ML estimates for materials that may not exist (not calculations)

ML-r²SCAN run on Mn₂Co₂NiPtCu₂ (space group P4̄m2) finished: universal anisotropy index = 2.0